Compound & Space group & Functional & Remark & Result \\
\hline
glassy Ge$_{15}$Te$_{59}$S$_{16}$Se$_{10}$ & - & ML-r2SCAN with HSE06's shift & a learned potential made the glass; this method failed a lab check & predicted Tauc gap 0.77 eV \\
Pd(111)–1L-PtTe$_2$ interface & - & ML-r2SCAN+rVV10 & - & unrelaxed work of separation 1.93 J/m² \\
LiYI$_4$ (11$\bar{1}$) surface & #13 & ML-r2SCAN & - & surface energy 0.11 J/m² \\
BL SbS$_2$ & - & ML-r2SCAN+rVV10 & this method failed a lab check & work of separation 0.318 J/m² \\